Estimates, from a fitted model

Columns: ML-estimated lattice constant a [Å]; ML-estimated T_m [kelvin]; ML-estimated Debye temperature [K]; ML-estimated bulk modulus [GPa]; ML-estimated Young's modulus [GPa]
ZrZnSi [P63mc, hexagonal], 3.903, 1905, 493, 122, 216
Sc5Pb4 [P63/mcm, hexagonal], 9.25, 1541, 221, 68, 91
Ba3Ni5In2O11 [F-43m], 7.43, 1783, 337, 112, 127
AuGaNb [P63/mmc], 4.325, 1529, 288, 167, 183
ClZn0.75Ga0.25 [Fd-3m, cubic], 9.83, 603, 196, 25.7, 29.1
BaFe2As1.74P0.26 [I4/mmm, tetragonal], 3.952, 1585, 309, 71, 107
Ba2F2Fe2OTe2 [I4/mmm, tetragonal], 4.237, 1453, 217, 53, 70
TmPd4Al8 [I4/mmm], 7.88, 1566, 405, 130, 179
ZrMn [P63/mmc, hexagonal], 3.712, 1619, 335, 111, 133
Ho3Mg0.5Si0.85Sn0.15S7 [P63], 10.08, 1570, 300, 73, 87
Bi2MnS5Sr [I4/mcm], 6.159, 1231, 222, 47.6, 61
SrZnH4O4 [I41/acd], 8.73, 917, 375, 45.8, 62
Y2Zr2O7 [Fm-3m, cubic], 9.67, 2587, 579, 166, 234
Ag0.04V0.96C [Fm-3m, cubic], 4.499, 2707, 855, 274, 398
NiZnScSbO6 [R3, rhombohedral], 5.146, 1978, 519, 181, 213
Fe1.02Te0.9Se0.1 [P4/nmm, tetragonal], 3.947, 1183, 190, 32.3, 48.6